Estimates from a network trained on simulations for known or invented materials (not first-principles results)

With ML-HSE06, we obtain for the N_S defect in Nd10 S19 (P42/n) (remark: further charges may be stable; 4f levels left out) a donor level (+/0) above E_v of 0.23 eV.
Calculations on Pd2Au3 (P4/mmm) with ML-r2SCAN yield a K_0 of 168 GPa.